Calculated results with some random noise added

formula; symmetry; case; functional; remark; result
baddeleyite (ZrO2); -; Nb on Zr's site next to interstitial O; approximate HSE06; -; reaction energy gain for Nb_Zr(+1) + O_i(-2) → Nb_Zr–O_i(-1) 0.74 eV
HfO2; Pca21; N_O substitution; approximate HSE06; -; +3/+2 charge-state transition energy above the VBM 1.46 eV
silicon; -; Al at a site normally held by Si and Pt occupying one Si site side by side; approximate HSE06; -; binding energy of the pair in charge state +1 1.02 eV
wurtzite AlN; -; substitutional Ga on the Al site paired with C at a site normally held by N at nearest-neighbour distance; approximate HSE06; -; binding energy of the 0 complex 0.51 eV
bulk 2H-MoS2; -; O_S substitution beside a Nb_Mo substitution; approximate HSE06; -; charge-conserving binding energy for Nb_Mo(-1) + O_S(0) → Nb_Mo–O_S(-1) 0.14 eV
HfZrO4; Pc; substitutional C on the O sublattice paired with a Ga_Hf substitution, an ordered alloy; approximate HSE06; "the host may rearrange around C_O–Ga_Hf(+5); C_O–Ga_Hf(+5) may not be converged; the host may rearrange around C_O(+6); C_O(+6) may not be converged"; association energy for C_O(+6) + Ga_Hf(-1) → C_O–Ga_Hf(+5) 2.9 eV
alpha-Al2O3; -; Ge at a site normally held by Al immediately neighbouring a vacant O site; approximate HSE06; Ge_Al–v_O can rearrange into a lower defect; binding energy (positive if they attract) (Ge_Al(0) + v_O(0) → Ge_Al–v_O(0)) 2.38 eV
AlAs (aluminum arsenide); -; vanadium hopping between interstitial positions, neutral charge state, unpaired electrons: 5; approximate DFT-r2SCAN; -; migration barrier (in all three dimensions) 1.14 eV
germanium; -; Co interstitial [+1], unpaired electrons: 2; approximate HSE06; The search reached its limit of time before it had tried every likely hop, so a lower path is likelier than usual; migration energy (in all three dimensions) 0.45 eV
monoclinic Ga2O3; -; complex of Cl replacing an O atom and S on the O site; approximate HSE06; -; defect-pair binding energy for Cl_O(+1) + S_O(+2) → Cl_O–S_O(+3) -0.91 eV
ZB GaAs; -; substitutional Si on the As sublattice paired with a V_Ga vacancy; approximate HSE06; "Si_As–v_Ga(0) can rearrange into a lower defect; Si_As–v_Ga can rearrange into a lower defect"; energy of the 0/-2 transition below the conduction band bottom 0.5 eV
α-quartz SiO2; -; Zr-on-Si substitution adjacent to C substituting for O; approximate HSE06; "C_O–Zr_Si(-1) has rearranged away from the named sites; C_O–Zr_Si(-2) has rearranged away from the named sites"; thermodynamic -1/-2 level above the valence band 5.25 eV
wurtzite GaN; P63mc; nearest-neighbour pair of C substituting for Ga and Li occupying one Ga site; approximate HSE06; the host may rearrange around C_Ga–Li_Ga(+2); transition level below conduction band (+2/+1) 2.81 eV
CuAu-I ordered InGaAs2; P-4m2; Sn on In's site next to Te on As's site, an ordered alloy; approximate HSE06; -; equilibrium binding energy at mid-gap -0.66 eV
4H-SiC; -; single H interstitial with the H interstitial as its nearest neighbour; approximate HSE06; -; E(+2/0) − E_VBM 0.72 eV
GeO2; -; Hf_Ge–V_Ge complex in the -4 charge state, rutile; approximate HSE06; -; activation energy for migration (along [1 1 0]) 3.1 eV